# Approximate values from a learned model for real and hypothetical materials (not first-principles results)

| Formula | Space group | Theory | Bulk resistivity at room temperature [uOhm cm] |
|---|---|---|---|
| monoclinic CoAuTe4 | No. 10 | ML-DFT-r2SCAN | 51 |
| Sr3LaInNiRu | P4/nmm | ML-DFT-r2SCAN | 49 |
| orthorhombic Nd2DyZn2Ag | No. 63 | ML-DFT-PBEsol | 103 |
| HfCoC2 | P4/nmm | ML-DFT-r2SCAN | 23.4 |
| rhombohedral Hf2GaC | No. 160 | ML-DFT-r2SCAN | 17.4 |
| ThAu2Al2 | P63/mmc | ML-DFT-r2SCAN | 19.9 |
| orthorhombic TiPt2Cu | No. 59 | ML-DFT-r2SCAN | 13.9 |
| orthorhombic Fe3Si2Ni6Ge15Ru | No. 38 | ML-DFT-r2SCAN | 46.4 |